Estimated by a model fitted to DFT

ML-predicted HSE predicts that Cl on O's site next to P on Ti's site in rutile TiO2 (P42/mnm) (remark: shallow levels aren't counted) has a (2+/0) thermodynamic transition level above the valence band edge of 3.05 eV.